Predictions of a model fitted to DFT for materials that may not exist (not first-principles results)

compound	method	remark	ρ [g/cm³]
amorphous Hf57Ti17Si14Cr12 oxide	ML-r2SCAN+rVV10	a learned potential made the glass	6.93